the monoclinic Nb2Se(100)/orthorhombic LaYO3(100) interface was studied in ML-r2SCAN+rVV10 (remark: this method failed a lab check), where its interface separation energy equals 1.27 J/m².

Within ML-HSE06 + spin-orbit coupling, AlAs0.8125P0.1875/In0.0625Al0.9375As on InAs(001) (remark: this method failed a lab check) is found to have a barrier height for electrons going from the first layer to the second layer of 0.14 eV.

Within ML-r2SCAN, Ni12VGe3 (P4/mmm) is found to have a bulk modulus K of 220 GPa.

Within an ML model of the study of a defect (r2SCAN, against HSE06's band edges, with one trapped carrier's self-interaction removed), a substitutional La impurity at the Ba site in BaO2 (I4/mmm) (remark: further charges may be stable) is found to have a defect formation energy at mid-gap under the most favorable growth conditions of 0.02 eV.